{"compound": "monoclinic ordered Mg0.4Cd0.2Zn0.4S", "space_group": "Cm, no. 8", "method": "ML-HSE06", "predicted band gap [eV]": 3.4}
{"compound": "orthorhombic CsLi2As", "space_group": "Pmmn, no. 59", "method": "ML-HSE06", "predicted band gap [eV]": 1.3}
{"compound": "monoclinic Mn2Ge3S3O14", "space_group": "P21, no. 4", "method": "ML-HSE06", "predicted band gap [eV]": 4.5}
{"compound": "PuThO4", "space_group": "P63mc", "method": "ML-HSE06", "predicted band gap [eV]": 3.0}
{"compound": "ZnReCl6", "space_group": "P-31c", "method": "ML-HSE06", "predicted band gap [eV]": 2.9}
{"compound": "tetragonal SrSeS2", "space_group": "P-421m, no. 113", "method": "ML-HSE06", "predicted band gap [eV]": 2.3}
{"compound": "monoclinic TiFe5Si4", "space_group": "P2/c, no. 13", "method": "ML-HSE06", "predicted band gap [eV]": 0.0}
{"compound": "monoclinic TaO(PO4) (tantalum oxyphosphate)", "space_group": "C2/m, no. 12", "method": "ML-HSE06", "predicted band gap [eV]": 5.1}
{"compound": "orthorhombic MgBeTe2", "space_group": "Pna21, no. 33", "method": "ML-HSE06", "predicted band gap [eV]": 3.3}
{"compound": "monoclinic Ca3Pa2BeP6", "space_group": "C2/m, no. 12", "method": "ML-HSE06", "predicted band gap [eV]": 1.1}
{"compound": "Zn6VO4(PO4)3", "space_group": "P1", "method": "ML-PBE0", "predicted band gap [eV]": 6.0}
{"compound": "hexagonal ordered Cs0.5Rb0.5GdO2", "space_group": "P-6m2, no. 187", "method": "ML-HSE06", "predicted band gap [eV]": 4.5}